ML-DFT-r2SCAN predicts that a neutral missing Ag atom (VAg) in La2NbAg (P4/nmm) (Ag-rich regime) has a defect formation energy of 0.8 eV.

ML-r2SCAN with HSE06 band edges predicts that interstitial Ba (Ba_{i}) in Ba4Ga3Fe3O13 (P21) (at the allowed chemical potentials that minimize its formation energy) (remark: further charges may be stable) has a formation energy ΔEf with the Fermi level at the center of the bandgap of 2.1 eV.

ML-DFT-HSE06 gives N on O's site in Sr3Al3Ge2SbO14 (P321) (remark: further charges may be stable) a (0/−) charge transition level above the VBM of 2.6 eV.

ML-r2SCAN+rVV10 with HSE06 band edges gives a cubic scandium trialuminide (100)/cubic aluminum antimonide (100) Schottky contact, lattice match 2 (remark: this method failed a lab check) an n-type Schottky barrier height of 1.1 eV.

ML-DFT-r2SCAN predicts that Zn3BiI3 (P21/m) has a high-frequency dielectric constant ε∞ (r2SCAN) of 6.1.

ML-DFT-HSE06 gives NaSbOF4 (C2/c) a predicted E_gap of 5.4 eV.

ML-DFT-r2SCAN predicts that a dilute Ag dopant in Ti (titanium) (P63/mmc) has a solution energy referenced to the solute's elemental chemical potential of 0.4 eV.

ML-DFT-r2SCAN predicts that ScMnNiGe2 (I-4m2) has a predicted E_gap of 0.0 eV.

ML-r2SCAN+rVV10 gives SrZn(BO3)F (P-6) a shear elastic modulus of 33 GPa.

ML-r2SCAN+rVV10 with HSE06 band edges gives a C dopant on an As site (CAs) in ordered MgSi0.375Ge0.625As1.5P0.5 (Pccn) (remark: further charges may be stable) a (0/−) charge transition level above the VBM of 0.1 eV.

ML-r2SCAN with HSE06 band edges gives a Zr dopant on a Bi site (ZrBi) in BiAlP2 (P-4m2) (at the allowed chemical potentials that minimize its formation energy) (remark: further charges may be stable) a formation energy ΔEf with the Fermi level at the center of the bandgap of 1.8 eV.

ML-DFT-r2SCAN predicts that Zr6Co5Ru (Immm) has an E_f of -0.4 eV/atom.

ML-r2SCAN+rVV10 with HSE06 band edges gives the iridium(111)–disilicon dinitride oxide (110) (sinoite type) interface an n-type Schottky barrier height of 4.6 eV.

ML-DFT-r2SCAN predicts that NdMoO4Cl (Pbam) has a static k value of 11.

ML-DFT-r2SCAN gives a (121)-oriented surface of ScZr2Ni4B4 (Immm) a WF of 4.0 eV.

ML-r2SCAN+rVV10 predicts that a film of cubic BaNbO3(100) on hexagonal Ta4AlC3(0001) (remark: this method failed a lab check) has an interface separation energy of 2.5 J m-2.